Estimates, from a fitted model

# ML-estimated band gap [electron-volts]; ML-estimated compression modulus [GPa]; ML-estimated formation energy [eV/atom]
Na4.85Rb0.15AgGe2S7 2.81 28 -0.97
Ba2Gd2Fe4O11 1.98 140 -2.62
NaSnHoS3 2.04 42 -1.49
Pb0.03Ca2.97Co2O7 0.98 130 -2.20
CsCuPSe3 1.89 19 -0.63
GeS0.8Se0.2 1.46 38 -0.34
In1.7Cu0.24Se2.76 1.19 35 -0.60
TiCo0.65Ni0.35O3 2.22 180 -2.49
YAsSe4 1.47 39 -0.89
Al0.5In0.5N 2.86 170 -0.83
K2SBr6 2.07 16 -0.91
AgHg1.92Mn0.08GaTe4 0.41 41 -0.24
Ag2HgS4 1.51 43 -0.14
Sr2ErTaO6 4.60 150 -3.50
Fe3ReO6 0.96 180 -1.59
K3Ce2As2P 0.90 31 -1.05
Ba3NiO4 2.28 77 -2.46
Aea2 HBr0.95I0.05 6.09 6.3 -0.36
Y0.4La1.6CoIrO6 0.34 160 -2.49
RbYHgSe3 2.44 31 -1.39
Ba3SrHf4Se9S3 1.62 60 -1.92
Dy3AlNiS7 1.75 74 -1.81
Fe2V3H3O9 1.45 110 -1.90
NaGa3Se5 2.80 29 -0.89
Ta3Br8 0.72 22 -1.03
Al0.85Ga0.15As0.48Sb0.52 1.53 66 -0.39
Cs2SnBr4.11Cl1.89 3.30 11 -1.58
NaGeAsS4 2.46 20 -0.60
CuAg2Te4P 0.68 42 -0.06
BaRe0.8Os0.2H9 3.09 24 -0.23
Br2Ru 1.90 23 -0.47
RbGaGe2Se6 2.28 23 -0.70